Formula, Method, Remark, Contact angle θ [deg]
Ga(010) in contact with Pb-terminated tetragonal perovskite-structured PbTiO3(100), ML-r2SCAN+rVV10, this method failed a lab check, 124
Ga(010) in contact with cubic perovskite-structured SrVO3(110), ML-r2SCAN+rVV10, this method failed a lab check, 104
RuAl(110) on TaN(10−10) (tungsten carbide structure), ML-r2SCAN+rVV10, this method failed a lab check, 87
CuZn(110) on LiF(001) (rock salt structure), ML-r2SCAN+rVV10, this method failed a lab check, 143
Ta(110) in contact with Sr-terminated cubic perovskite-structured SrVO3(001), ML-r2SCAN+rVV10, this method failed a lab check, 113
Bi(0001) on Ta3N5(011) (pseudobrookite structure), ML-r2SCAN+rVV10, this method failed a lab check, 64
Pt(111) in contact with molybdenum disilicide-structured WSi2(101), ML-r2SCAN+rVV10, this method failed a lab check, 1
Os(0001) in contact with β-NaFeO2-structured MgSiN2(100), ML-r2SCAN+rVV10, this method failed a lab check, 108
Al(111) in contact with rock salt-structured TaC(001), ML-r2SCAN+rVV10, this method failed a lab check, 26
Sn(100) in contact with ilmenite-structured MgTiO3(10−14), ML-r2SCAN+rVV10, this method failed a lab check, 100
Pb(111) on B-ended W2B(001) (CuAl2 structure), ML-r2SCAN+rVV10, this method failed a lab check, 0
Cu(111) in contact with thortveitite-structured Y2Si2O7(110), ML-r2SCAN+rVV10, this method failed a lab check, 122
Na(110) in contact with ZrO2(100) (polar orthorhombic hafnia type), ML-r2SCAN+rVV10, this method failed a lab check, 0
Ru(0001) in contact with antifluorite-structured Li2O(111), ML-r2SCAN+rVV10, this method failed a lab check, 142
Cu(111) in contact with rock salt-structured NbC(001), ML-r2SCAN+rVV10, this method failed a lab check, 73
Zn(0001) in contact with spinel-structured MgAl2O4(001), ML-r2SCAN+rVV10, this method failed a lab check, 99